Predictions of a model fitted to DFT for known or invented materials:

We ran ML-DFT-r2SCAN on the niobium platinum germanide NbPtGe (space group Pnma) and found that its ħω_p is 2.73 eV.
When Y7Zn3 intermetallic (space group Amm2) is calculated with ML-DFT-r2SCAN, the ħω_p is 1.61 eV.